Neural-network predictions for known or invented materials (not calculations)

- single-layer PtS2 in contact with Ru (0001): ML-r2SCAN+rVV10 with HSE06 band edges (remark: this method failed a lab check) electron barrier 1.26 eV
- Cl3F5 (Cm): ML-r2SCAN+rVV10 shear modulus 5.9 GPa
- single-layer antimonene in contact with Hf (0001): ML-r2SCAN+rVV10 unrelaxed work of separation 1.93 J/m²
- GaP0.0625As0.9375/Ga0.4375Al0.5625As, pseudomorphic on AlP(001): ML-HSE06 + SOC (remark: this method failed a lab check) hole barrier from the first layer into the second 0.31 eV
- In0.6875Al0.3125As0.3125Sb0.6875/Mg0.8125Zn0.1875Se, pseudomorphic on AlAs0.6875P0.3125(001): ML-HSE06 + SOC (remark: this method failed a lab check) electron barrier from the first layer into the second 0.43 eV
- Al2KMoO8 (P2_1/c, #14): ML-DFT (r2SCAN) electronic permittivity by r2SCAN 2.97
- ScAs on α-Ga2O3(0001): ML-DFT (r2SCAN) interface energy -2.52 J/m²
- CuFe2O4Pt (R-3m, #166): ML-r2SCAN+U plasma frequency 1.86 eV